Estimated by a model fitted to DFT

Hf3AlN(001) grown on hexagonal Co(0001) | estimated r²SCAN+rVV10 | interfacial work of separation 3.9 J/m^2
YIr2(110) grown on CaMoO4(001) | estimated r²SCAN+rVV10 (remark: this method failed a lab check: work of separation) | interfacial work of separation 1.5 J/m^2
CuAu3(100) grown on NbIr(101) | estimated r²SCAN+rVV10 | interfacial work of separation 3.5 J/m^2
P4/mmm NbIr(101) on I4/mcm Cr5B3(112) | estimated r²SCAN+rVV10 | interfacial work of separation 5 J/m^2
LaZn5(0001) grown on TiAl3(001) | estimated r²SCAN+rVV10 | interfacial work of separation 3.1 J/m^2
HfIr3(100) grown on YbIn(111) | estimated r²SCAN+rVV10 | interfacial work of separation 3.5 J/m^2
CoGe(110) grown on CdP2(110) | estimated r²SCAN+rVV10 (remark: this method failed a lab check: work of separation) | interfacial work of separation 1.6 J/m^2
KSmS2(0001) grown on CaSO4(001) | estimated r²SCAN+rVV10 | interfacial work of separation 0.2 J/m^2
P21/m NbSe3(001) on P4/nmm Ta2Se(001) | estimated r²SCAN+rVV10 | interfacial work of separation 0.5 J/m^2
Pm-3m NbRh3(100) on Fm-3m LiCl(100) | estimated r²SCAN+rVV10 (remark: this method failed a lab check: work of separation) | interfacial work of separation 0.7 J/m^2
SrMnO3(100) grown on Sr2Ta2O7(010) | estimated r²SCAN+rVV10 | interfacial work of separation 1.3 J/m^2
PtSb(10-10) grown on LaPd3(100) | estimated r²SCAN+rVV10 | interfacial work of separation 2.5 J/m^2
Imma BaAg2(011) on Cmcm TiSi2(021) | estimated r²SCAN+rVV10 | interfacial work of separation 1.5 J/m^2
Ru(10-11) grown on SiS2(010) | estimated r²SCAN+rVV10 (remark: this method failed a lab check: work of separation) | interfacial work of separation 2.3 J/m^2
I4/mmm VNi3(101) on Pm-3m NbO(100) | estimated r²SCAN+rVV10 | interfacial work of separation 4.3 J/m^2
tetragonal MoO2(001) grown on Pd(111) | estimated r²SCAN+rVV10 | interfacial work of separation 2.2 J/m^2